an ML model of the study of adsorption in HSE06+D4 (starting from r2SCAN's structures) gives the (11-20) MnNi4Sn surface (R-3m, rhombohedral) a ΔE_ads(CO) at the HSE06-D4 level of -2.16 eV.
an ML model of the study of adsorption in HSE06 (starting from r2SCAN's structures) predicts that the (10-14) Cu11Te9 surface (R3m, rhombohedral) has a H adsorption energy (HSE06) of 0.13 eV.
an ML model of the study of adsorption in HSE06 (starting from r2SCAN+rVV10's structures) gives the (100) surface of MgIn4Te3 (P2/c) an adsorption energy E_ads of CO calculated with the HSE06 hybrid functional of -0.04 eV.
ML-RPBE predicts that the (001) Cu9Te4 surface (P21/c, monoclinic) has an OOH adsorption energy (RPBE) of 4.32 eV.
an ML model of the study of adsorption in HSE06+D4 (starting from r2SCAN's structures) predicts that the (110) surface of CdSe (Cmcm) has a ΔE_ads(NH3) at the HSE06-D4 level of -0.70 eV.
ML-BEEF-vdW, on RPBE's structures predicts that the (001) AgHgO2 surface (C2/m, monoclinic) has a BEEF-vdW nitrogen adsorption energy E_ads of 2.73 eV.
ML-r2SCAN predicts that the (11-20) DyMn6Se8 surface (R-3, rhombohedral) has a DFT-r2SCAN adsorption energy of atomic carbon of 3.91 eV.
an ML model of the study of adsorption in HSE06+D4 (starting from r2SCAN+rVV10's structures) predicts that the (112) surface of Ti2Ta5Nb (I4/mmm) has an E_ads(S) from HSE06+D4 of -3.77 eV.
ML-RPBE predicts that the (110) Tl4Sc2Cr3HfTa2Se16 surface (C2, monoclinic) has a Cl adsorption energy (RPBE) of -0.71 eV.
an ML model of the study of adsorption in HSE06+D4 (starting from r2SCAN's structures) gives the (101) surface of Ca4SrO5 (C2/m) an E_ads(H) from HSE06+D4 of 0.95 eV.
an ML model of the study of adsorption in HSE06 (starting from r2SCAN's structures) predicts that the (311) Ba2Ca6Rh surface (Fm-3m, cubic) has a S adsorption energy (HSE06) of -3.26 eV.
ML-RPBE gives the (20-1) RbZn2VMoO8 surface (P21/c, monoclinic) a C adsorption energy (RPBE) of 4.71 eV.